Neural-network predictions for real and hypothetical materials (not first-principles results):

## ordered Cs0.5Rb0.5AcTeSe (#166)
ML-r2SCAN+rVV10 shifted to the HSE06 gap results
long-wavelength birefringence: 0.079

## ordered Ba0.5Sr0.5MgF4 (#82)
ML-r2SCAN shifted to the HSE06 gap results
long-wavelength birefringence: 0.0041

## RbTlSc2S4 (#187)
ML-r2SCAN shifted to the HSE06 gap with spin–orbit coupling results
long-wavelength birefringence: 0.074

## AcScTeO6 (#149)
ML-r2SCAN shifted to the HSE06 gap results
long-wavelength birefringence: 0.038